Compound	Symmetry	Functional	Elastic constant (C44) [GPa]
RhAg5	#71	ML-r2SCAN meta-GGA	49.9
Ca3LaIn5Cu15	#197	ML-r2SCAN meta-GGA	30.6
BaScIn2	#123	ML-r2SCAN meta-GGA	36.1
SbW4Ir3	#47	ML-r2SCAN meta-GGA	130.4
Cs5NbO5	#215	ML-r2SCAN meta-GGA	7.4
ScNiAg4	#191	ML-r2SCAN meta-GGA	24.8
Mn4Te4Se3S	#67	ML-r2SCAN+rVV10	7.7
Y4Sc4Al6CuPd6	#166	ML-r2SCAN meta-GGA	34.7